Machine-learning estimates, not calculations

Formula, Method, Remark, Ideal work of separation [J/m^2]
film of CuPd (110) on HfO2 (100) (polar orthorhombic hafnia type), surrogate r²SCAN+rVV10, this method failed a lab check: a work of adhesion's change between two substrates, 1.27